Estimates, from a fitted model

# ML-estimated enthalpy of formation [eV/atom]; ML-estimated Debye temperature [K]; ML-estimated Young modulus [GPa]; ML-estimated highest phonon frequency [cm⁻¹]; ML-estimated room-temperature thermal conductivity [W m⁻¹ K⁻¹]
Mn₀.₉Cr₀.₁N₀.₉₁ | -0.47 580 232 657 15
ScFeS₃ | -1.35 330 82 384 2.6
Ti3RuO8 | -2.73 650 248 803 4.2
hexagonal NaTbF₄ (space group P6̄) | -3.99 380 91 429 3.8
Ag₂F₉FeSi | -2.46 270 45.7 774 0.9
La2SiSeO4 | -3.38 360 125 878 3.0
Hf₀.₈₅Ti₀.₁₅N₁.₃₃ | -1.78 480 345 763 3.9
KIF4 | -2.00 180 22.2 525 0.8
Ni5Ru4 | 0.05 480 316 261 48
LiMg₃ | -0.06 410 43.8 302 120
HfCu | -0.19 250 134 162 29
MoPd2Ge | -0.31 260 155 235 12
Be₂SnO₄ | -2.58 670 264 955 14
MnTeO₄ | -1.54 430 139 785 6.2
Rb2P2Se3S12 | -0.45 180 18.8 582 0.9
MgZrVF₁₁ | -3.40 350 58 790 1.9